Learned estimates of DFT results for possibly hypothetical materials (not calculations)

Crystal & Theory & Remark & Estimated Tauc gap [eV] \\
\hline
amorphous Ta55La36Bi9 oxide & ML-r2SCAN with HSE06's shift & a learned potential made the glass; this method failed a lab check & 4.64 \\